Surrogate-model predictions

GaAs(110) [F-43m] covered by SrZnO2(100) [Pnma]; estimated r2SCAN+rVV10; work per unit area to separate the interface into two free surfaces 0.6 J m-2
Bi2TeO5(100) [Aem2] covered by Ir(100) [Fm-3m]; estimated r2SCAN+rVV10 (remark: this method failed a lab check: work of separation); work per unit area to separate the interface into two free surfaces 1.36 J m-2
Ba(110)/Sn-ended 211 MAX-structured Ti2SnC(0001) stack; estimated r2SCAN+rVV10 (remark: this method has passed no lab check, and failed one on pairs that react); reversible work per unit area to separate the interface into two free surfaces 2.06 J m-2
Nb5Si3(110) [I4/mcm] covered by TbHg(110) [Pm-3m]; estimated r2SCAN+rVV10; work per unit area to separate the interface into two free surfaces 2.92 J m-2